Surrogate-model predictions

monoclinic Gd3BiO3(20-1) grown on trigonal praseodymium oxyselenide (0001) | ML-r2SCAN+rVV10 | ideal work of separation (W_sep): 1.28 J m-2
TiSi-terminated pentatitanium trisilicide (0001) (Mn5Si3 type)–chromium(110) interface | ML-r2SCAN+rVV10 (remark: this method has passed no lab check, and failed one on pairs that react) | separation work: 3.66 J m-2
tetragonal AlGaAs2(100) [zincblende (110)] grown on PbFCl-type lanthanum fluorosulfide (001) | ML-r2SCAN+rVV10 | ideal work of separation (W_sep): 0.5 J m-2
hafnium germanate (001) (scheelite type)–titanium(0001) interface | ML-r2SCAN+rVV10 (remark: this method failed a lab check: a work of adhesion's change between two substrates) | separation work: 4.24 J m-2